Output of a DFT surrogate for possibly hypothetical materials (not calculations):

compound	space group	case	method	remark	result
C$_{13}$H$_{12}$NaN$_3$O$_3$	P$\bar{1}$, No. 2	-	ML-r2SCAN+rVV10	-	rigidity modulus 6 GPa
CoSn$_2$ (101) (I4/mcm)/ZnO (100) (Fm$\bar{3}$m) junction, coincidence cell 2	-	-	ML-r2SCAN+rVV10	this method failed a lab check	separation work 0.7 J m⁻²
melt-quenched amorphous Hf–Ba–La–O–N (29.4 at.% Hf, 7.3 at.% Ba, 1.9 at.% La, 46 at.% O and 15.3 at.% N)	-	-	ML-r2SCAN+rVV10	a learned potential made the glass	density 8.4 g cm⁻³
CrCuSnMo$_2$S$_9$	P$\bar{1}$, No. 2	Sn on the Cr site (Sn$_{Cr}$)	ML-hybrid DFT (HSE06)	further charges may be stable	transition level ε(0/1−) measured from the VBM 0.8 eV
crystalline Zr$_3$Hf gate electrode on amorphous ZrO$_2$	-	-	ML-DFT (r2SCAN)	a learned potential made the glass; this method failed a lab check	gate electrode EWF 3.6 eV
melt-quenched amorphous AsTeSe (atomic ratio As:Te:Se = 13:44:43)	-	-	ML-r2SCAN+rVV10	a learned potential made the glass	density 5.1 g cm⁻³
K$_3$W$_2$Cl$_9$	P6$_3$/m, No. 176	-	ML-r2SCAN+U+rVV10	-	predicted band gap 3.1 eV
KNaTiSiO5	P4/nmm	(101) surface	ML-DFT (r2SCAN)	-	γ$_{surf}$ 0.8 J m⁻²
crystalline IrW gate electrode on amorphous HfO$_2$	-	-	ML-DFT (r2SCAN)	a learned potential made the glass	work of separation with slabs frozen at the interface geometry 2.9 J m⁻²
NaInSe$_2$	I$\bar{4}$2d, No. 122	-	ML-r2SCANh	-	static ε$_r$ 8
HfTi$_2$C$_2$As	P6$_3$/mmc, No. 194	-	ML-DFT (r2SCAN)	-	rigidity modulus 116 GPa
melt-quenched amorphous Al–Ga–La–O (17.2 at.% Al, 12.8 at.% Ga, 10 at.% La and 60 at.% O)	-	-	an ML model of a learned potential	-	density 4.3 g cm⁻³
melt-quenched amorphous GeSiTe (atomic ratio Ge:Si:Te = 35:6:59)	-	-	an ML model of a learned potential	-	density 5.2 g cm⁻³
Hf$_7$Zn$_3$SnGe$_7$O$_{33}$	P4mm, No. 99	Al replacing Ge (Al$_{Ge}$)	ML-DD-RSH-CAM	further charges may be stable	transition level ε(0/1−) measured from the VBM 1.7 eV
LaMg$_4$CoP$_4$	C2, No. 5	Mg on the Co site (Mg$_{Co}$)	ML-r2SCAN with HSE06 band edges	further charges may be stable	transition level ε(1+/0) measured from the VBM 0.6 eV
WSi$_2$ on an α-Ga$_2$O$_3$ (0001) substrate	-	-	ML-r2SCAN with HSE06 band edges	this method failed a lab check	n-SBH 0.6 eV
GaAs$_{1-x}$Sb$_x$ (x = 0.4375)/In$_x$Ga$_{1-x}$P (x = 0.875) heterostructure (substrate: GaAs(110))	-	-	ML-HSE06 + SOC	this method failed a lab check	valence band step from In$_{0.875}$Ga$_{0.125}$P to GaAs$_{0.5625}$Sb$_{0.4375}$ 0.9 eV
Te$_3$Pd$_4$SeF$_{24}$	R$\bar{3}$, No. 148	-	ML-DFT (r2SCAN)	-	average electron effective mass 8 mₑ
Ca$_2$ScGeS$_4$	P4/nmm, No. 129	-	ML-DFT (r2SCAN)	-	room-temperature resistivity 35 μΩ cm
InGeS	P$\bar{3}$m1, No. 164	-	ML-r2SCANh	-	static ε$_r$ 11
Bi (0001) on top of MgO (001)	-	-	ML-r2SCAN+rVV10 with HSE06 band edges	-	n-SBH 4.2 eV
Sr$_4$RuTaO$_8$	Cmmm, No. 65	-	ML-hybrid DFT (HSE06)	-	predicted band gap 2.0 eV
MgSc$_4$ZnSi$_8$Au$_8$ (101) surface	I$\bar{4}$m2, No. 119	-	ML-RPBE	-	DFT (RPBE) adsorption energy for H* -0.3 eV
Ga2CuGe4O12	P-1	(010) surface, from the bulk band edges	ML-hybrid DFT (HSE06)	-	ionization potential (IP) 9.1 eV
crystalline WZrN2 on amorphous HfSiO4 with 7 O/nm² between them	-	-	ML-DFT (r2SCAN)	a learned potential made the glass; this method failed a lab check	gate electrode EWF 4.9 eV
VH$_2$P$_3$O$_{10}$	P$\bar{1}$, No. 2	-	ML-r2SCAN+U	-	B$_0$ 36 GPa
NaCaSnCl$_5$	P1, No. 1	-	ML-r2SCAN+rVV10	-	hole mass 1.7 mₑ
GaSb/In$_{0.3125}$Al$_{0.125}$Ga$_{0.5625}$P heterostructure (substrate: Al$_{0.9375}$Ga$_{0.0625}$Sb(001))	-	-	ML-HSE06 + SOC	this method failed a lab check	valence band step from In$_{0.3125}$Al$_{0.125}$Ga$_{0.5625}$P to GaSb 0.6 eV
Li$_3$P (10$\bar{1}$1) (P6$_3$/mmc)/VFeSb (110) (F$\bar{4}$3m) junction	-	-	ML-r2SCAN+rVV10	this method failed a lab check	separation work 1.5 J m⁻²
Zr$_5$NiBi$_3$	C2/m, No. 12	-	ML-DFT (PBEsol)	-	rigidity modulus 54 GPa
CaZnOTe	P6$_3$mc, No. 186	-	ML-r2SCAN and r2SCAN+rVV10	-	optical dielectric constant 5.7
melt-quenched amorphous SiN:H (72 at.% Si, 17 at.% N and 11 at.% H, density 2.165 g/cm³)	-	-	ML-DFT (r2SCAN)	a learned potential made the glass	static relative permittivity ε$_r$ 13